Machine-learning estimates, not calculations

With ML-predicted r2SCAN+rVV10, we obtain for SiGe(110) covered by YTaO4(001) a work of separation of 1.1 J/m².
With ML-predicted r2SCAN+rVV10, we obtain for Hf(0001) on PtSi(111) (MnP structure) (remark: this method has passed no lab check, and failed one on pairs that react) a work of separation of 4.1 J/m².
With ML-predicted r2SCAN+rVV10, we obtain for c-BN(110) covered by LaMg3(100) (remark: this method failed a lab check: work of separation) a work of separation of 1.3 J/m².
Calculations on LaPt2(111) covered by TiSi2(010) [Fddd] with ML-predicted r2SCAN+rVV10 yield a work of separation of 3 J/m².
With ML-predicted r2SCAN+rVV10, we obtain for BaI2(100) covered by tetragonal ZrO2(100) a work of separation of 0.4 J/m².
With ML-predicted r2SCAN+rVV10, we obtain for P63/mmc ZrNi3(0001) on R-3m MgB9N(0001) (remark: this method failed a lab check: work of separation) a work of separation of 5 J/m².
With ML-predicted r2SCAN+rVV10, we obtain for Ta(110) on a MoSi2(101) (molybdenum disilicide type) substrate (remark: this method has passed no lab check, and failed one on pairs that react) a work of separation of 4.4 J/m².
Calculations on Im-3m K(110) on Fm-3m GeTe(100) with ML-predicted r2SCAN+rVV10 (remark: this method failed a lab check: work of separation) yield a work of separation of 0.7 J/m².
Calculations on Ca3SiO(001) covered by ThO2(110) with ML-predicted r2SCAN+rVV10 yield a work of separation of 1.5 J/m².
With ML-predicted r2SCAN+rVV10, we obtain for ZnTe(110) covered by NbGa3(112) (remark: this method failed a lab check: work of separation) a work of separation of 0.8 J/m².
Calculations on Au(111) on an Al-ended Ti2AlC(0001) (211 MAX type) substrate with ML-predicted r2SCAN+rVV10 (remark: this method has passed no lab check, and failed one on pairs that react) yield a work of separation of 3 J/m².
Calculations on GeS(100) covered by NbRu(101) with ML-predicted r2SCAN+rVV10 (remark: this method failed a lab check: work of separation) yield a work of separation of 2.1 J/m².
Calculations on Cmc21 Ge2ON2(110) on Fm-3m ZrO2(110) with ML-predicted r2SCAN+rVV10 yield a work of separation of 2.3 J/m².
Calculations on Al(110) covered by Nb2B3(111) with ML-predicted r2SCAN+rVV10 yield a work of separation of 2.8 J/m².
With ML-predicted r2SCAN+rVV10, we obtain for Zr2Ni(110) covered by TbZn(110) a work of separation of 2.9 J/m².
Calculations on CuGaTe2(110) covered by Mo5Si3(110) with ML-predicted r2SCAN+rVV10 (remark: this method failed a lab check: work of separation) yield a work of separation of 2.3 J/m².
Calculations on Ca4P2O(001) covered by BP(100) with ML-predicted r2SCAN+rVV10 yield a work of separation of 2.7 J/m².
Calculations on I4/mmm In(101) on Fd-3m LaPt2(111) with ML-predicted r2SCAN+rVV10 yield a work of separation of 2.1 J/m².
With ML-predicted r2SCAN+rVV10, we obtain for Zr3AlN(010) covered by HfSiS(001) a work of separation of 2.4 J/m².
Calculations on CrB(010) covered by CoSn(10-10) with ML-predicted r2SCAN+rVV10 yield a work of separation of 3.6 J/m².
Calculations on Zn2V2O7(111) covered by NdRhO3(100) with ML-predicted r2SCAN+rVV10 yield a work of separation of 2.1 J/m².
With ML-predicted r2SCAN+rVV10, we obtain for BP(100) covered by WC(10-10) (remark: this method failed a lab check: work of separation) a work of separation of 3.6 J/m².
Calculations on Fm-3m CaF2(111) on C2/c BiVO4(11-1) with ML-predicted r2SCAN+rVV10 yield a work of separation of 0.5 J/m².
With ML-predicted r2SCAN+rVV10, we obtain for BaF2(110) covered by YNiBi(100) a work of separation of 0.7 J/m².